Estimates, from a fitted model

# ML-estimated Debye temperature θ_D [K]; ML-estimated coefficient of thermal conductivity [W/mK]; ML-estimated T_m [K]; ML-estimated average volume per atom [Å³]
Te0.95Pd0.05 is 160, 1.31, 662, 32
ZrMg2In [Fm-3m] is 340, 45.2, 1292, 21
Mn4SiWCl2O7 is 370, 1.96, 1552, 14.1
Er3SiGe6Pt4 is 270, 7.8, 1548, 18.0
Fe3Ge0.85Si0.15 is 400, 13.4, 1447, 12.2
Ca3Pt4Ge4 is 250, 13.5, 1491, 19.7
Cr3Rh is 460, 9.3, 1792, 12.8
HoGeIr is 300, 8.9, 2131, 18.3